triclinic SrLa$_{9}$Sn$_{3}$GePt$_{25}$ (P1, no. 1) was studied in ML-r²SCAN, where its phonon-limited resistivity at 300 K equals 78 μΩ cm.